Neural-network predictions for materials that may not exist (not first-principles results).

- AlSiPOx glass (Al:Si:P = 44:38:18): ML-r2SCAN with HSE06's shift (remark: a learned potential made the glass; this method failed a lab check) estimated Tauc gap 6.77 eV
- amorphous Hf49Sc23Cu21Al7 oxide: ML-r2SCAN with HSE06's shift (remark: a learned potential made the glass; this method failed a lab check) estimated Tauc gap 4.42 eV
- amorphous Si75Sc25 oxynitride with 34% N: ML-r2SCAN with HSE06's shift (remark: a learned potential made the glass; this method failed a lab check) estimated Tauc gap 4.72 eV
- HfTaAlMgOx glass (Hf:Ta:Al:Mg = 57:16:14:13): ML-r2SCAN with HSE06's shift (remark: a learned potential made the glass; this method failed a lab check) estimated Tauc gap 5.12 eV
- amorphous Si80Ga12B8 oxide: ML-r2SCAN with HSE06's shift (remark: a learned potential made the glass; this method failed a lab check) estimated Tauc gap 6.22 eV
- amorphous Sb31Ag5Se64: ML-r2SCAN with HSE06's shift (remark: a learned potential made the glass; this method failed a lab check) estimated Tauc gap 1.20 eV
- ZnSiTiAlOx glass (Zn:Si:Ti:Al = 36:24:21:19): ML-r2SCAN with HSE06's shift (remark: a learned potential made the glass; this method failed a lab check) estimated Tauc gap 4.45 eV
- Si–Te–Se glass (32 at.% Si, 22 at.% Te and 46 at.% Se): ML-r2SCAN with HSE06's shift (remark: a learned potential made the glass; this method failed a lab check) estimated Tauc gap 1.83 eV
- SiZnAlOx glass (Si:Zn:Al = 47:29:24): ML-r2SCAN with HSE06's shift (remark: a learned potential made the glass; this method failed a lab check) estimated Tauc gap 4.68 eV
- amorphous Ge31P37Te21Se11: ML-r2SCAN with HSE06's shift (remark: a learned potential made the glass; this method failed a lab check) estimated Tauc gap 0.56 eV
- BHfTaOx glass (B:Hf:Ta = 39:31:30): ML-r2SCAN with HSE06's shift (remark: a learned potential made the glass; this method failed a lab check) estimated Tauc gap 5.05 eV
- InAlBSiOx glass (In:Al:B:Si = 37:24:24:15): ML-r2SCAN with HSE06's shift (remark: a learned potential made the glass; this method failed a lab check) estimated Tauc gap 3.80 eV
- Hf-Zr-La-O-N glass (cation ratio Hf:Zr:La = 82:11:7, N/(N+O) = 0.42): ML-r2SCAN with HSE06's shift (remark: a learned potential made the glass; this method failed a lab check) estimated Tauc gap 3.32 eV
- ZrLaSiOx glass (Zr:La:Si = 59:23:18): ML-r2SCAN with HSE06's shift (remark: a learned potential made the glass; this method failed a lab check) estimated Tauc gap 5.34 eV
- amorphous Sr86Mo9Ta5 oxide: ML-r2SCAN with HSE06's shift (remark: a learned potential made the glass; this method failed a lab check) estimated Tauc gap 3.83 eV
- Si-B-Al-Zr-O-N glass (cation ratio Si:B:Al:Zr = 59:23:13:5, N/(N+O) = 0.62): ML-r2SCAN with HSE06's shift (remark: a learned potential made the glass; this method failed a lab check) estimated Tauc gap 3.94 eV
- SiPCaOx glass (Si:P:Ca = 58:28:14): ML-r2SCAN with HSE06's shift (remark: a learned potential made the glass; this method failed a lab check) estimated Tauc gap 7.35 eV
- W–Ge–Te–Se glass (24 at.% W, 51 at.% Ge, 9 at.% Te and 16 at.% Se): ML-r2SCAN with HSE06's shift (remark: a learned potential made the glass; this method failed a lab check) estimated Tauc gap 1.22 eV
- Ge–Sb–Te glass (15 at.% Ge, 24 at.% Sb and 61 at.% Te): ML-r2SCAN with HSE06's shift (remark: a learned potential made the glass; this method failed a lab check) estimated Tauc gap 0.58 eV
- Al-La-Y-O-N glass (cation ratio Al:La:Y = 50:45:5, N/(N+O) = 0.46): ML-r2SCAN with HSE06's shift (remark: a learned potential made the glass; this method failed a lab check) estimated Tauc gap 3.46 eV
- amorphous Ba78Hf17Sc5 oxide: ML-r2SCAN with HSE06's shift (remark: a learned potential made the glass; this method failed a lab check) estimated Tauc gap 4.10 eV
- amorphous Mg57Ca43 oxide: ML-r2SCAN with HSE06's shift (remark: a learned potential made the glass; this method failed a lab check) estimated Tauc gap 4.35 eV
- In–Sb–Te glass (9 at.% In, 23 at.% Sb and 68 at.% Te): ML-r2SCAN with HSE06's shift (remark: a learned potential made the glass; this method failed a lab check) estimated Tauc gap 0.66 eV
- Zr-Ti-Hf-O glass (cation ratio Zr:Ti:Hf = 93:4:3): ML-r2SCAN with HSE06's shift (remark: a learned potential made the glass; this method failed a lab check) estimated Tauc gap 4.80 eV